Learned estimates of DFT results for possibly hypothetical materials.

crystal & space group & system & functional & mean lattice thermal conductivity with one isotope of each element at 300 K by the Boltzmann equation in r2SCAN [W/(m K)] \\
\hline
S₂SeSn₆Te₃ & P-1 & temperature: 300 & ML-r2SCAN+rVV10 & 1.04 \\